compound, space group, method, transverse acoustic velocity [km/s]
In5SbTe3Se4, "R-3, no. 148", ML-r²SCAN+rVV10, 1.6
Ta2NbV2Ga4, C2/m, ML-r²SCAN, 3.0
AuPt5Mg2, "Pbam, no. 55", ML-r²SCAN, 2.1
Dy2Ni3Ge5, Ibam, ML-r²SCAN, 2.5